Estimated by a model fitted to DFT

Crystal	Functional	Remark	Result
Fd-3m YNi2(100) on R-3m Ba3Nb2O8(0001)	ML-r2SCAN+rVV10	this method failed a lab check: work of separation	work of interfacial separation 1.36 J/m^2
TiN(001) in contact with corundum-structured Ga₂O₃(0001)	ML-r2SCAN+rVV10	this method failed a lab check: a work of adhesion's change between two substrates	work of separation (WoS) 1.09 J/m^2
Hf(0001) in contact with Ta-terminated Ta₂AlC(0001)	ML-r2SCAN+rVV10	this method has passed no lab check, and failed one on pairs that react	work of separation (WoS) 4.75 J/m^2
CsCl-type PrHg(110) on a hexagonal Co(0001) substrate	ML-r2SCAN+rVV10	-	work of interfacial separation 3.02 J/m^2
orthorhombic LaRh(001) on a rhombohedral Bi₂Te₃(0001) substrate	ML-r2SCAN+rVV10	this method failed a lab check: work of separation	work of interfacial separation 1.73 J/m^2
fluorite ThO₂(111) on a trigonal SrZn₂P₂(0001) substrate	ML-r2SCAN+rVV10	-	work of interfacial separation 1.64 J/m^2
I4/mmm HfH2(101) on Pnma SrCO3(100)	ML-r2SCAN+rVV10	this method failed a lab check: work of separation	work of interfacial separation 0.85 J/m^2
La(001) in contact with Mg-terminated KMgF₃(001)	ML-r2SCAN+rVV10	this method failed a lab check: a work of adhesion's change between two substrates	work of separation (WoS) 0.53 J/m^2
β-ThCl₄(101) on a cation-ordered rock-salt Li₃NbO₄(110) substrate	ML-r2SCAN+rVV10	-	work of interfacial separation 0.85 J/m^2
Bi(0001) on Ta3N5(110) (pseudobrookite structure)	ML-r2SCAN+rVV10	this method failed its lab check	work of separation (WoS) 0.57 J/m^2
orthorhombic Y₄C₅(110) on a rhombohedral RbDyO₂(101̄4) substrate	ML-r2SCAN+rVV10	this method failed a lab check: work of separation	work of interfacial separation 1.16 J/m^2
CsCl-type HoHg(111) on a tetragonal CoGa₃(001) substrate	ML-r2SCAN+rVV10	-	work of interfacial separation 2.8 J/m^2
Ga(010) in contact with SrO(110)	ML-r2SCAN+rVV10	this method failed a lab check: a work of adhesion's change between two substrates	work of separation (WoS) 1.48 J/m^2
cubic ScPd₃(100) on a cubic Yb(110) substrate	ML-r2SCAN+rVV10	-	work of interfacial separation 2.74 J/m^2
cubic Ca₃SnO(110) on a cubic BaSnO₃(110) substrate	ML-r2SCAN+rVV10	-	work of interfacial separation 1.54 J/m^2
bcc Mo(111) on a cubic Ge(111) substrate	ML-r2SCAN+rVV10	this method failed a lab check: work of separation	work of interfacial separation 3.44 J/m^2
I41/amd Sn(110) on Cmce KO(111)	ML-r2SCAN+rVV10	this method failed a lab check: work of separation	work of interfacial separation 0.41 J/m^2
fcc Ag(111) on a perovskite SrBiO₃(011) substrate	ML-r2SCAN+rVV10	this method failed a lab check: work of separation	work of interfacial separation 0.78 J/m^2
fcc Cu(110) on an orthorhombic YF₃(010) substrate	ML-r2SCAN+rVV10	this method failed a lab check: work of separation	work of interfacial separation 0.55 J/m^2
cubic TaN(100) on a matlockite-type PbBrF(001) substrate	ML-r2SCAN+rVV10	this method failed a lab check: work of separation	work of interfacial separation 0.64 J/m^2
Pnma GeSe(100) on I4/mcm RbN3(112)	ML-r2SCAN+rVV10	-	work of interfacial separation 0.28 J/m^2
Fm-3m YSe(100) on Fm-3m Al(100)	ML-r2SCAN+rVV10	-	work of interfacial separation 1.69 J/m^2
hcp Os(0001) on a chalcopyrite CaGeN₂(001) substrate	ML-r2SCAN+rVV10	this method failed a lab check: work of separation	work of interfacial separation 2.87 J/m^2
orthorhombic KO(111) on a cubic Li₃Sb(111) substrate	ML-r2SCAN+rVV10	-	work of interfacial separation 0.81 J/m^2
tetragonal SrNb₄O₆(001) on a tetragonal Pb₂ZrTiO₆(110) [perovskite (100)] substrate	ML-r2SCAN+rVV10	this method failed a lab check: work of separation	work of interfacial separation 2.96 J/m^2
orthorhombic YGe₃(021) on a Cu3Au-type PaIr₃(110) substrate	ML-r2SCAN+rVV10	-	work of interfacial separation 3.93 J/m^2
cubic K₂PtCl₆(100) on a tetragonal Ca₄As₂O(001) substrate	ML-r2SCAN+rVV10	-	work of interfacial separation 0.55 J/m^2
scheelite-type HfGeO₄(001) on an orthorhombic Ba₂ZnAs₂(010) substrate	ML-r2SCAN+rVV10	-	work of interfacial separation 0.72 J/m^2
orthorhombic Mo₂C(010) on a hexagonal Be(0001) substrate	ML-r2SCAN+rVV10	-	work of interfacial separation 4.21 J/m^2
rutile RuO₂(100) on a tetragonal LaCuOS(101) substrate	ML-r2SCAN+rVV10	this method failed a lab check: work of separation	work of interfacial separation 1.76 J/m^2
β′-NbRu(111) on a fergusonite GdNbO₄(010) substrate	ML-r2SCAN+rVV10	this method failed a lab check: work of separation	work of interfacial separation 1.73 J/m^2
P63/mmc Mg(0001) on C2/m As2Te3(001)	ML-r2SCAN+rVV10	this method failed a lab check: work of separation	work of interfacial separation 0.91 J/m^2